Surrogate-model predictions

Crystal & Functional & Remark & Result \\
\hline
Fm-3m Co2FeSi(110) on Fm-3m CaS(100) & surrogate r²SCAN+rVV10 & this method failed a lab check: work of separation & work per unit area to separate the interface into two free surfaces 1.1 J/m2 \\
hexagonal YSi₂(10-11)/TaIr₃(110) & surrogate r²SCAN+rVV10 & - & work per unit area to separate the interface into two free surfaces 4.3 J/m2 \\
P4/mmm FePt(101) on I41/amd Mo2N(101) & surrogate r²SCAN+rVV10 & - & work per unit area to separate the interface into two free surfaces 4.2 J/m2 \\
P-3m1 Mg3Sb2(10-11) on I4122 CdAs2(100) & surrogate r²SCAN+rVV10 & - & work per unit area to separate the interface into two free surfaces 0.9 J/m2 \\
CuPd(110) bonded to Si-ended La₂SiO₅(010) & surrogate r²SCAN+rVV10 & this method failed a lab check: a work of adhesion's change between two substrates & reversible work per unit area to separate the interface into two free surfaces 1 J/m2 \\
Sr₂ZnN₂(110)/MnTe(10-10) & surrogate r²SCAN+rVV10 & - & work per unit area to separate the interface into two free surfaces 0.6 J/m2 \\
CoPt(100)/Ta₂Te₃(20-1) & surrogate r²SCAN+rVV10 & - & work per unit area to separate the interface into two free surfaces 1.4 J/m2 \\
BeO(11-20)/ScAlCO(01-12) & surrogate r²SCAN+rVV10 & - & work per unit area to separate the interface into two free surfaces 1.2 J/m2 \\
TiW(100) [bcc (100)]/Ti₂AlN(10-10) & surrogate r²SCAN+rVV10 & - & work per unit area to separate the interface into two free surfaces 2.3 J/m2 \\
BaAg₅(10-10)/NaO(10-10) & surrogate r²SCAN+rVV10 & this method failed a lab check: work of separation & work per unit area to separate the interface into two free surfaces 1.6 J/m2 \\
R-3m RbTmO2(0001) on Cmcm CsCuO(010) & surrogate r²SCAN+rVV10 & - & work per unit area to separate the interface into two free surfaces 0.6 J/m2 \\
P63/mmc Ta2AlC(0001) on P63/mmc Dy(0001) & surrogate r²SCAN+rVV10 & - & work per unit area to separate the interface into two free surfaces 3.5 J/m2 \\